# Surrogate-model predictions for real and hypothetical materials

Calculations on YPdGa (P-6m2) with ML-DFT (r2SCAN) yield a first (lowest) plasmon energy of 12.8 eV.
With ML-DFT (r2SCAN), we obtain for YHf7Zr (I4/mmm) a first (lowest) plasmon energy of 15.7 eV.
Calculations on Ti2Fe2Rh2InZn (P-4m2, tetragonal) with ML-DFT (r2SCAN) yield a first (lowest) plasmon energy of 14.0 eV.
Calculations on Se4PtSb (C2/m, monoclinic) with ML-DFT (r2SCAN) yield a first (lowest) plasmon energy of 19.2 eV.
Calculations on Zr6PtPb (Pm-3) with ML-DFT (r2SCAN) yield a first (lowest) plasmon energy of 16.3 eV.
Calculations on InGaSn (I4mm, tetragonal) with ML-DFT (r2SCAN) yield a first (lowest) plasmon energy of 12.5 eV.
With ML-DFT (r2SCAN), we obtain for TaRhRu2 (I-4m2) a first (lowest) plasmon energy of 10.5 eV.
Calculations on Ga2ZrRh3 (Cmmm) with ML-DFT (r2SCAN) yield a first (lowest) plasmon energy of 15.9 eV.
Calculations on SrSc6In6 (Cmcm, orthorhombic) with ML-DFT (r2SCAN) yield a first (lowest) plasmon energy of 12.4 eV.
Calculations on Sc2Rh3Pt2B4 (Fmmm, orthorhombic) with ML-DFT (r2SCAN) yield a first (lowest) plasmon energy of 16.9 eV.
With ML-DFT (r2SCAN), we obtain for Sc2Rh5Sn (Pbam, orthorhombic) a first (lowest) plasmon energy of 12.2 eV.
Calculations on TiAl9Fe6Co4Ru (P4/mmm, tetragonal) with ML-DFT (r2SCAN) yield a first (lowest) plasmon energy of 19.6 eV.
Calculations on Sr2NdGe2Pt4 (P3, trigonal) with ML-DFT (r2SCAN) yield a first (lowest) plasmon energy of 12.5 eV.
Calculations on Sc2HfZn8 (C2/m, monoclinic) with ML-DFT (r2SCAN) yield a first (lowest) plasmon energy of 13.7 eV.
Calculations on Ca3Zr2Ga9 (Immm, orthorhombic) with ML-DFT (r2SCAN) yield a first (lowest) plasmon energy of 14.0 eV.
Calculations on La6Ni2Au (P-3m1) with ML-DFT (r2SCAN) yield a first (lowest) plasmon energy of 10.6 eV.
With ML-DFT (r2SCAN), we obtain for Sr3Mg11Zn3Sn22 (P-1, triclinic) a first (lowest) plasmon energy of 12.5 eV.
With ML-DFT (r2SCAN), we obtain for CaCu8Sn2Pd6Au3 (I4mm, tetragonal) a first (lowest) plasmon energy of 10.9 eV.
Calculations on Sc2Ir5Si2P (P4/mbm) with ML-DFT (r2SCAN) yield a first (lowest) plasmon energy of 21.7 eV.
With ML-DFT (r2SCAN), we obtain for SbAu5 (P4/mmm) a first (lowest) plasmon energy of 11.7 eV.
Calculations on La2Zn4In3Al (P-4m2, tetragonal) with ML-DFT (r2SCAN) yield a first (lowest) plasmon energy of 12.3 eV.
Calculations on Hf5CuBi2O (P4/mmm, tetragonal) with ML-r²SCAN+rVV10 yield a first (lowest) plasmon energy of 16.7 eV.
Calculations on Ba5Ca5Pt2Rh8 (Pmmn) with ML-DFT (r2SCAN) yield a first (lowest) plasmon energy of 8.5 eV.
Calculations on YPd4AgTi2 (R-3m) with ML-DFT (r2SCAN) yield a first (lowest) plasmon energy of 10.5 eV.
Calculations on Pd2Pt4GaP3 (Amm2, orthorhombic) with ML-DFT (r2SCAN) yield a first (lowest) plasmon energy of 19.3 eV.
Calculations on Ca3La2ZnAg7P2 (I4mm, tetragonal) with ML-DFT (r2SCAN) yield a first (lowest) plasmon energy of 11.2 eV.
Calculations on TaNbB (Cmcm, orthorhombic) with ML-DFT (r2SCAN) yield a first (lowest) plasmon energy of 22.2 eV.
Calculations on Ag5ZnSb (P4/mmm, tetragonal) with ML-DFT (r2SCAN) yield a first (lowest) plasmon energy of 8.9 eV.
Calculations on CaMg4Au (Pmma, orthorhombic) with ML-DFT (r2SCAN) yield a first (lowest) plasmon energy of 9.9 eV.
With ML-DFT (r2SCAN), we obtain for Mg4In2Zn3 (C2/m, monoclinic) a first (lowest) plasmon energy of 11.6 eV.
Calculations on CaPd4In2Si (R3m) with ML-DFT (r2SCAN) yield a first (lowest) plasmon energy of 12.0 eV.
With ML-DFT (r2SCAN), we obtain for La2Zn3Al4Sn (P-4m2, tetragonal) a first (lowest) plasmon energy of 13.1 eV.